| Formula | Method | Remark | Schottky barrier to the conduction band [eV] |
|---|---|---|---|
| LaCu$_{2}$ on top of ZnS(001) | ML-r2SCAN with HSE06 band edges | this method failed a lab check | 0.7 |
| BaSi$_{6}$ on top of Si(110), with segregated Sn | ML-r2SCAN with HSE06 band edges | this method failed a lab check | 0.6 |